Estimates, from a fitted model

Columns: ML-estimated coefficient of thermal conductivity [W/(m K)]; ML-estimated Youngs modulus [GPa]; ML-estimated formation enthalpy [eV/atom]; ML-estimated rigidity [GPa]
PO₂ 5.0 44 -2.17 18.0
KNiBi3As3F27 0.78 33 -2.31 13.2
ScBr3 1.7 26 -1.99 10.0
K₂CuMoF₈ 1.2 39 -2.66 15.1
Ag0.95Na0.05NO3 0.76 19 -0.29 7.1
Rb8TeCo3Br18 0.47 17 -1.37 6.7
VGaSn₂ 3.3 110 -0.11 45.3
monoclinic CsIn(MoO₄)₂ (C2/c, #15) 2.2 36 -2.06 14.3
Tm₀.₀₀₁Mg₀.₉₉₉SO₄ 4.8 120 -2.23 51
trigonal Mn₃Ge₂Te₆ (P-31c, #163) 1.5 37 -0.34 14.8
Tb₄Cd₄SiGe₂S₁₆ 1.0 68 -1.29 26.0
Mg₃WN₄ 11 160 -1.00 62
Cs₃Lu₃In₃PrS₁₂ 0.8 47 -1.68 18.2
In₃BiPd₃ 23 90 -0.49 31.2
Si₂Br₂O₃ 2.4 30 -2.35 12.6
Dy₃Al₅O₁₂ 9 280 -3.66 111
CaHg2SeO6 1.6 68 -1.29 25.7
rhombohedral AgNa₂I₃ (R-3, #148) 0.38 18 -1.07 6.8
trigonal CeAs₂H₂O₆ (P-3m1, #164) 2.3 56 -1.88 21.2
LiZnSi 29 100 -0.19 39.3
BiSnS₃ 1.0 50 -0.45 20.7
Li₂MgGe 3.4 80 -0.42 35.5
Cu₀.₈₈Tl₀.₀₀₅Ag₀.₀₉₅InTe₂ 2.5 50 -0.32 18.8
CsBi₂Br₇ 0.29 15 -1.03 5.9